Task: estimate the ML-DFT-r2SCAN result for Ba₂TbReO₆ (Fm3̄m).
Answer: room-temperature resistivity 64 μΩ-cm

Q: What does ML-DFT-r2SCAN give for Tb₂SiS (Cmcm)?
A: The room-temperature resistivity is 37.8 μΩ-cm.

Q: What does ML-DFT-PBEsol give for Sc₈MnFe₃Sn₂Ir₃ (Pmm2)?
A: The room-temperature resistivity is 59 μΩ-cm.

Task: estimate the ML-DFT-PBEsol result for HfTiP (P6̄2m).
Answer: room-temperature resistivity 64 μΩ-cm

Task: estimate the ML-DFT-PBEsol result for Y3GeC (Pnma).
Answer: room-temperature resistivity 87 μΩ-cm

Q: What does ML-PBEsol with spin–orbit coupling give for Nb₉Ga₃Co₃Ge (P312)?
A: The room-temperature resistivity is 164 μΩ-cm.

Task: estimate the ML-DFT-PBEsol result for Ba₃Sr₂Ru₄O₁₃ (Pmc2₁).
Answer: room-temperature resistivity 88 μΩ-cm

Task: estimate the ML-DFT-r2SCAN result for Rh5Bi8 (C2/m).
Answer: room-temperature resistivity 83 μΩ-cm

Task: estimate the ML-DFT-PBEsol result for YAl₂ (yttrium dialuminide) (Fd3̄m).
Answer: room-temperature resistivity 29.2 μΩ-cm

Q: What does ML-DFT-r2SCAN give for Ba₂GaCu₂TeAu₂ (R3̄)?
A: The room-temperature resistivity is 50 μΩ-cm.

Task: estimate the ML-DFT-r2SCAN result for ZrCu₆Zn₆ (Immm).
Answer: room-temperature resistivity 19.8 μΩ-cm

Task: estimate the ML-DFT-PBEsol result for YRhCd (Pnma).
Answer: room-temperature resistivity 22.8 μΩ-cm